# Machine-learning estimates for real and hypothetical materials

Formula  Space group  Theory  Remark  Result
As3GeS3Si7  Pc  ML-HSE06, on the structure from r2SCAN+rVV10  -  electronic permittivity in HSE06 8.1
Cu3Ge14N14Ni8  P213  ML-r2SCAN, quasi-harmonic to first order  -  mean linear thermal expansion at 300 K by r2SCAN 8.3 10⁻⁶/K
IrO6Sr2Th  P21/c  ML-r2SCAN meta-GGA  -  hole mass 3.4 m_e
BaAu2P4 (001) (Fddd)/Ge (111) (Fd-3m) junction, fit 3  -  ML-r2SCAN+rVV10 with HSE06 band edges  -  valence offset (film less substrate) -0.59 eV
B2Ta5TiW5  Amm2  ML-r2SCAN, quasi-harmonic to first order  -  mean linear thermal expansion at 300 K by r2SCAN 5.2 10⁻⁶/K
amorphous SiO2/HfO2 gate stack with 75% Lu–25% Tc oxide dipole layer  -  ML-r2SCAN meta-GGA  a learned potential made the glass; this method failed a lab check; the HfO2 is largely crystalline  threshold shift -0.218 V
AsO32V8Y7  I-4  ML-PBEsol+U  -  static dielectric constant 19.2
GeRh3Zn2  P-3m1  ML-r2SCAN meta-GGA  -  plasma frequency 4.86 eV